# Values estimated by a neural network for materials that may not exist (not calculations)

Calculations on SrN2Cl2 (C2/m) with ML-r2SCAN+rVV10 yield an energy separation to the next conduction band of 0.40 eV.